ML estimates for real and hypothetical materials (not first-principles results).

crystal	space group	case	functional	remark	result
Ca5Pd2As	I4/mcm, no. 140	neutral missing calcium atom (V_Ca), Ca-rich	ML-r²SCAN	-	formation energy E_f 1.25 eV
Li4P2O6	P-3m1, no. 164	chlorine-for-oxygen substitution (Cl_O)	ML-r2SCAN with HSE06 band edges	further charges may be stable	(1+/0) charge transition level above the VBM 3.66 eV
BaSi2Te5	Fd-3m, no. 227	-	ML-r²SCAN	-	formation enthalpy -0.58 eV/atom
ML Bi2Se3 in contact with RuAl (110)	-	-	ML-r2SCAN+rVV10 with HSE06 band edges	this method failed a lab check	ΦBn -0.51 eV